Estimated by a model fitted to DFT

surrogate r2SCAN+rVV10 run on Sr₂Ru₃O₁₀ (101̄) on a CaHBr (001) substrate (remark: this method failed a lab check: work of separation) finished: work of separation = 0.46 J/m²
surrogate r2SCAN+rVV10 run on ZrRu (111) on a PtTe (0001) substrate finished: work of separation = 2.45 J/m²